Estimates from a network trained on simulations for known or invented materials

formula; symmetry; system; theory; remark; result
monoclinic P4TeSe5; C2; -; ML-HSE06; -; estimated E_gap 1.63 eV
triclinic Ca2Ac(AsO4)2·2H2O; P-1; -; ML-r2SCAN+U; -; E_form -2.21 eV/atom
triclinic BaCa2O3; P1; -; ML-r2SCAN0; without LO-TO splitting; highest phonon wavenumber at q = 0 (without LO–TO splitting) 507 cm^-1
CuZn on 6H-SiC(0001); -; -; ML-r2SCAN with HSE06 band edges; this method failed a lab check; Schottky barrier height for electrons 1.25 eV
CuAu(101)/AlN(11−20) interface; -; -; ML-r2SCAN+rVV10 with HSE06 band edges; -; Schottky barrier height for electrons 3.21 eV
Na(110)/ZnAl2O4(001) interface; -; -; ML-r2SCAN+rVV10 with HSE06 band edges; -; Schottky barrier height for electrons 1.25 eV
Hf; P63/mmc; dilute Pt solute; ML-r2SCAN; -; ΔH_sol (elemental solute reference) -0.97 eV
amorphous germanium-antimony-boron-selenium (16 at.% Ge, 35 at.% Sb, 10 at.% B and 39 at.% Se); -; -; ML-r2SCAN+rVV10; a learned potential made the glass; material density 5.03 g/cm^3
rhombohedral Ca2HfSnGeMoO10; R-3m; temperature: 300; ML-r2SCAN; -; direction-averaged phonon thermal conductivity of the isotopically pure crystal at 300 K from the Boltzmann transport equation with r2SCAN 3.9 W/m-K
orthorhombic Zn2MnB5; Cmcm; (111) surface; ML-r2SCAN; -; workfunction 4.52 eV
Na deposited on Ga2AsSb(110); -; -; ML-r2SCAN; -; areal energy density of the interface -0.81 J m-2
tetragonal AlNbSiO6; P42nm; -; ML-r2SCAN+U; without LO-TO splitting; highest phonon wavenumber at q = 0 (without LO–TO splitting) 891 cm^-1
monoclinic BaVReO7; P21; -; ML-r2SCAN; -; E_form -2.48 eV/atom
monoclinic Li4PbSnO6; C2; -; ML-r2SCAN; -; electronic contribution to the dielectric constant from r2SCAN 3.90
Pd(001)/Li2SiO3(100) interface; -; -; ML-r2SCAN+rVV10 with HSE06 band edges; -; Schottky barrier height for electrons 3.72 eV
β-(InxGa1−x)2O3 (x = 0.125)–β-AlInxGa1−xO3 (x = 0.5) heterointerface, strained to β-Al1.25In0.25Ga0.5O3 (001); -; -; an ML model of a dielectric-dependent hybrid with spin–orbit coupling; this method failed a lab check; hole barrier from β-In0.25Ga1.75O3 into β-AlIn0.5Ga0.5O3 -0.04 eV
tetragonal Sr2MnO3H; P4/nmm; -; ML-HSE06; -; high-frequency dielectric constant 3.98
monoclinic GdIrO4; P21/c; -; ML-r2SCAN; -; conduction-band effective mass 2.47 m_e
R-3c AlF3(01-12) on P-3m1 La2O3(01-11); -; -; ML-r2SCAN+rVV10; this method failed a lab check; work of separation W_sep 0.94 J m-2
Dy2O3(110) on top of Cu2GeSe3(010); -; -; ML-r2SCAN+rVV10; this method failed a lab check; work of separation W_sep 1.37 J m-2
orthorhombic AgFeSeS; I212121; -; ML-r2SCAN+rVV10; -; estimated E_gap 0.63 eV
Ru2BAs3O12; P63/m; -; ML-r2SCANh; without LO-TO splitting; highest phonon wavenumber at q = 0 (without LO–TO splitting) 1163 cm^-1
CoSn2(100) on top of Mo5Si3(100), coincidence cell 3; -; -; ML-r2SCAN+rVV10; this method failed a lab check; work of separation W_sep 2.82 J m-2
amorphous Y0.7B0.3O1.5 on GaN; -; -; ML-r2SCAN with hybrid band edges; "a learned potential made the glass; this method failed a lab check"; conduction-band offset ΔEc (barrier for electrons) 2.13 eV
orthorhombic Ti11V14Si3W2C24; Immm; -; ML-r2SCAN; -; plasma energy ħω_p (r2SCAN) 2.72 eV
Pm-3m ScF3(110) on I4/mmm SrO2(001); -; -; ML-r2SCAN+rVV10 with HSE06 band edges; -; hole barrier from ScF3 into SrO2 -5.04 eV
tetragonal Yb8Al3Zn2Ni3; P4/nmm; -; ML-r2SCAN; -; plasma energy 2.04 eV
amorphous Ta44Zr41Ge15 oxide; -; -; ML-r2SCAN with HSE06's shift; "a learned potential made the glass; this method failed a lab check"; estimated Tauc gap 4.88 eV
monolayer ZrNCl on Ta2Se; -; -; ML-r2SCAN+rVV10 with HSE06 band edges; this method failed a lab check; Schottky barrier height for electrons 0.16 eV
tetragonal KLaTiO4; P4/nmm; (100) surface, from the bulk band edges; ML-r2SCAN; -; ionization potential 4.51 eV
a-Si20.3Zr10.3La7.6O40.2N21.6; -; -; ML-r2SCAN+rVV10; a learned potential made the glass; material density 4.40 g/cm^3
VTe2–ML SnSe interface; -; -; ML-r2SCAN+rVV10; -; ideal work of separation (unrelaxed) 0.37 J m-2